| compound | symmetry | case | functional | remark | result |
|---|---|---|---|---|---|
| Ca3BP3 | P63/m | (0001) surface | ML-r²SCAN | - | surface energy per unit area 0.54 J/m² |
| BaMg2Sb2 | #164 | As on the Mg site | ML-DD-RSH-CAM | further charges may be stable | trap level E_t − E_v (+1/0) 1.07 eV |
| S3Sn2Sr | #44 | (112) facet | ML-r²SCAN | - | surface energy per unit area 0.28 J/m² |
| ordered Hg0.2Zn0.8Te0.8S0.2 | #44 | N on the S site | ML-HSE06 | further charges may be stable | trap level E_t − E_v (0/−1) 0.00 eV |
| lanthanum gallate/PbSn0.5Ti0.5O3 heterojunction on La0.5Y0.5ScO3(001) | - | - | an ML model of a dielectric-dependent hybrid+SOC | this method failed a lab check | conduction band step from the first layer to the second layer -1.42 eV |
| AgBS3Zn | #20 | neutral Ag-site vacancy, in the silver-rich limit | ML-r²SCAN+rVV10 | - | formation energy 0.92 eV |
| AlCr3Pd4Zr8 | #12 | - | ML-r²SCAN | - | formation enthalpy -0.31 eV atom⁻¹ |
| copper(001) in contact with strontium fluoride (110) | - | - | ML-r²SCAN+rVV10 with HSE06 band edges | - | electron Schottky barrier 3.85 eV |